# A fitted model's guesses

We ran ML-r2SCAN meta-GGA on orthorhombic ordered CoGe0.5Si1.5 (No. 20) and found that its elastic stiffness constant C12 is 111 GPa. When Hg2TiMnO6 (R3) is calculated with ML-r2SCAN meta-GGA, the elastic stiffness constant C12 is 150 GPa. We ran ML-r2SCAN meta-GGA on tetragonal Cu2PdAg3 intermetallic (No. 123) and found that its elastic stiffness constant C12 is 106 GPa. When hexagonal TaPdIr intermetallic (No. 194) is calculated with ML-r2SCAN meta-GGA, the elastic stiffness constant C12 is 221 GPa. When trigonal ScGa5CuNi5 intermetallic (No. 162) is calculated with ML-r2SCAN meta-GGA, the elastic stiffness constant C12 is 112 GPa. When tetragonal WFeCa4 intermetallic (No. 123) is calculated with ML-r2SCAN meta-GGA, the elastic stiffness constant C12 is 14 GPa. When orthorhombic Ta2Pd3Pt intermetallic (No. 25) is calculated with ML-r2SCAN meta-GGA, the elastic stiffness constant C12 is 206 GPa. We ran ML-r2SCAN+rVV10 on rhombohedral ordered BaAl0.5Ga0.5 (No. 160) and found that its elastic stiffness constant C12 is 10 GPa. When monoclinic YLaO3 (yttrium lanthanum oxide) (No. 8) is calculated with ML-r2SCAN meta-GGA, the elastic stiffness constant C12 is 95 GPa. When cubic PdMn5 intermetallic (No. 216) is calculated with ML-r2SCAN meta-GGA, the elastic stiffness constant C12 is 52 GPa. We ran ML-r2SCAN+rVV10 on triclinic TlCl2 (thallium chloride) (No. 2) and found that its elastic stiffness constant C12 is 12 GPa. We ran ML-r2SCAN meta-GGA on monoclinic YCoCuIn intermetallic (No. 8) and found that its elastic stiffness constant C12 is 65 GPa. When orthorhombic Zr2RhCl (zirconium rhodium chloride) (No. 63) is calculated with ML-r2SCAN meta-GGA, the elastic stiffness constant C12 is 58 GPa. We ran ML-r2SCAN meta-GGA on monoclinic NbNiZn11 intermetallic (No. 12) and found that its elastic stiffness constant C12 is 79 GPa. We ran ML-r2SCAN meta-GGA on Mg4NiPd3 (P4/mmm) and found that its elastic stiffness constant C12 is 82 GPa. We ran ML-r2SCAN meta-GGA on triclinic Ba10Ca10Sn6As9 (barium calcium tin arsenide) (No. 2) and found that its elastic stiffness constant C12 is 20 GPa. We ran ML-r2SCAN meta-GGA on hexagonal ErNi4B (erbium nickel boride) (No. 191) and found that its elastic stiffness constant C12 is 118 GPa. We ran ML-r2SCAN meta-GGA on cubic SrLaPd4 intermetallic (No. 216) and found that its elastic stiffness constant C12 is 86 GPa. When hexagonal HfRh3B (hafnium rhodium boride) (No. 174) is calculated with ML-r2SCAN meta-GGA, the elastic stiffness constant C12 is 173 GPa. We ran ML-r2SCAN meta-GGA on monoclinic Ag3GdCd2O6 (silver gadolinium cadmium oxide) (No. 12) and found that its elastic stiffness constant C12 is 78 GPa. When monoclinic La2Ag2In3 intermetallic (No. 12) is calculated with ML-r2SCAN meta-GGA, the elastic stiffness constant C12 is 47 GPa. We ran ML-r2SCAN meta-GGA on orthorhombic Ta3Mo2Ni intermetallic (No. 65) and found that its elastic stiffness constant C12 is 165 GPa. We ran ML-r2SCAN meta-GGA on Sc4Cu2AuIn (R-3m) and found that its elastic stiffness constant C12 is 70 GPa. We ran ML-r2SCAN meta-GGA on TiV2Ni (Ama2) and found that its elastic stiffness constant C12 is 103 GPa.